Estimates for ideal, clean interfaces

crystal; functional; remark; work of separation [J m-2]
YPO₄(100)–Au(001) interface; surrogate r2SCAN+rVV10; this method failed a lab check: a work of adhesion's change between two substrates; 0.67
Fm-3m HgPo(110) on Fm-3m BaS(100); surrogate r2SCAN+rVV10; this method failed a lab check: work of separation; 0.51
VB(111)/Mn₅Ge₃(101̄0); surrogate r2SCAN+rVV10; -; 3.34
Fm-3m TiC(100) on Cmcm Nb2B3(010); surrogate r2SCAN+rVV10; -; 3.42
Sr₂Ru₃O₁₀(101̄)/CoAsS(100); surrogate r2SCAN+rVV10; this method failed a lab check: work of separation; 1.88
TaN(101̄0) (P6̄m2)/TiW(110) [bcc (110)]; surrogate r2SCAN+rVV10; -; 4.07
WN(101̄0)/RuAl(100); surrogate r2SCAN+rVV10; -; 4.92
CsCl(100)/KZnF₃(100); surrogate r2SCAN+rVV10; -; 0.5
Fm-3m ScB12(111) on Pnma FeB(001); surrogate r2SCAN+rVV10; -; 4.97
CoSn(202̄1)/HgIn(101̄4); surrogate r2SCAN+rVV10; -; 1.77
MnPt(001)/Ba₃SnO(100); surrogate r2SCAN+rVV10; -; 1.88
Mo(111)/Ti₂GaN(0001); surrogate r2SCAN+rVV10; -; 4.4
TiAl(001)/TiN(100); surrogate r2SCAN+rVV10; -; 2.89
Y-ended YB₂(0001)–Pb(001) interface; surrogate r2SCAN+rVV10; this method has passed no lab check, and failed one on pairs that react; 1.67
Pd₂Si(112̄1)–Pd(001) interface; surrogate r2SCAN+rVV10; this method has passed no lab check, and failed one on pairs that react; 3.64
BaMg₂Bi₂(101̄1)/CuSbS₂(001); surrogate r2SCAN+rVV10; -; 0.56